Output of a DFT surrogate for known or invented materials

Crystal	Space group	System	Method	Surface energy [J/m2]
Ag6Pb3CdFe2S12	#82	(001) facet	ML-DFT-r2SCAN	0.35
MgPdIn	Pnma	(100) surface	ML-DFT-r2SCAN	0.99